Calculated results with some random noise added

crystal & symmetry & system & functional & remark & result \\
\hline
theta-Al2O3 & - & N substituting for O and one Ga atom in place of a host Al atom on neighbouring sites & approximate HSE06 & - & energy lowering upon pairing, Ga_Al(0) + N_O(+3) → Ga_Al–N_O(+3) -0.92 eV \\
zinc-blende SiGe & - & complex of P on the Si site and a missing Ge atom, an ordered alloy & approximate HSE06 & P_Si–v_Ge(0) can rearrange into a lower defect; P_Si(+1) can rearrange into a lower defect; v_Ge(0) can rearrange into a lower defect & equilibrium binding energy at the valence band's top 0.56 eV \\
α-quartz SiO2 & - & Mg_Si-H_i pair & approximate HSE06 & the host may rearrange around Mg_Si–H_i(+1); the host may rearrange around Mg_Si(0) & energy released by the reaction Mg_Si(0) + H_i(+1) → Mg_Si–H_i(+1) 2.16 eV \\
monoclinic HfO2 & P21/c & S_O substitution next to an extra, interstitial nitrogen atom & approximate HSE06 & S_O–N_i(0) can rearrange into a lower defect; S_O–N_i can rearrange into a lower defect; N_i can rearrange into a lower defect; a level of S_O–N_i may be missing & charge-neutral pair binding energy -0.25 eV \\
4H-SiC & - & O on the C sublattice as a nearest neighbour of a single O atom replacing C & approximate HSE06 & - & binding energy (positive if they attract) (O_C(0) + O_C(0) + e⁻ → O_C–O_C(-1)) 1.26 eV \\
wurtzite GaN & P63mc & P substituting for N beside Ge replacing a Ga atom & approximate HSE06 & - & complex binding energy, Ge_Ga(+1) + P_N(0) → Ge_Ga–P_N(+1) 0.1 eV \\
wurtzite AlN & - & Be substituting for Al in the first coordination shell of Sc at a site normally held by Al & approximate HSE06 & - & binding energy of the neutral pair 0 eV \\
baddeleyite (ZrO2) & - & F substituting for O next to Sr replacing a Zr atom & approximate HSE06 & - & binding energy when E_F lies at mid-gap 0.86 eV \\